Surrogate-model predictions for real and hypothetical materials (not first-principles results)

According to ML-r²SCAN+rVV10 with HSE06 band edges, a cubic NbN(100)/TiO2(101) (I4_1/amd) Schottky contact (remark: this method failed a lab check) has a barrier height ΦBn of 0.12 eV.
At the ML-r²SCAN+rVV10 with HSE06 band edges level, a tetragonal Ta3B2(100)/cubic CaTe(100) Schottky contact (remark: this method failed a lab check) shows a barrier height ΦBn of 0.42 eV.
At the ML-r²SCAN+rVV10 with HSE06 band edges level, Pbam Ti9Se2(010) on P42/mnm Bi2MgO6(110) (remark: this method failed a lab check) shows a barrier height ΦBn of -0.97 eV.
According to ML-r²SCAN+rVV10 with HSE06 band edges, a hexagonal ZrTe(10-10)/cubic TiPtSn(100) Schottky contact (remark: this method failed a lab check) has a barrier height ΦBn of 0.72 eV.
At the ML-r²SCAN+rVV10 with HSE06 band edges level, a cubic Pt(100)/orthorhombic Sr2PdO3(001) Schottky contact (remark: this method failed a lab check) shows a barrier height ΦBn of 0.73 eV.
According to ML-r²SCAN+rVV10 with HSE06 band edges, a tetragonal Mo2B(001)/orthorhombic BiNbO4(100) Schottky contact (remark: this method failed a lab check) has a barrier height ΦBn of 1.02 eV.
According to ML-r²SCAN+rVV10 with HSE06 band edges, a tetragonal YSi2(001)/hexagonal Li3N(10-10) Schottky contact (remark: this method failed a lab check) has a barrier height ΦBn of 0.47 eV.
According to ML-r²SCAN+rVV10 with HSE06 band edges, an orthorhombic ScGe(010)/tetragonal BaTe3(001) Schottky contact (remark: this method failed a lab check) has a barrier height ΦBn of 0.32 eV.
At the ML-r²SCAN+rVV10 with HSE06 band edges level, a cubic Ag(100)/monoclinic Ca3WO6(001) Schottky contact (remark: this method failed a lab check) shows a barrier height ΦBn of 1.14 eV.
At the ML-r²SCAN+rVV10 with HSE06 band edges level, a cubic TbMg(100)/cubic CsPbBr3(100) Schottky contact (remark: this method failed a lab check; 4f levels left out) shows a barrier height ΦBn of 0.28 eV.
According to ML-r²SCAN+rVV10 with HSE06 band edges, a hexagonal Zn(0001)/orthorhombic InPO4(112) Schottky contact (remark: this method failed a lab check) has a barrier height ΦBn of 1.05 eV.
At the ML-r²SCAN+rVV10 with HSE06 band edges level, Fm-3m InTe(111) on Fd-3m MgAl2O4(110) (remark: this method failed a lab check) shows a barrier height ΦBn of 3.25 eV.
At the ML-r²SCAN+rVV10 with HSE06 band edges level, Pm-3m NdZn(100) on R-3m CuGaO2(01-12) (remark: this method failed a lab check; 4f levels left out) shows a barrier height ΦBn of 0.54 eV.
According to ML-r²SCAN+rVV10 with HSE06 band edges, Ccce AuSn4(010) on P-4m2 AlGaAs2(112) [zincblende (110)] (remark: this method failed a lab check) has a barrier height ΦBn of 1.08 eV.
At the ML-r²SCAN+rVV10 with HSE06 band edges level, Pnma Ni2Si(101) on R-3m RbYS2(10-14) (remark: this method failed a lab check) shows a barrier height ΦBn of 1.02 eV.
According to ML-r²SCAN+rVV10 with HSE06 band edges, a tetragonal Sn(100)/cubic IrAs3(100) Schottky contact (remark: this method failed a lab check) has a barrier height ΦBn of 1.06 eV.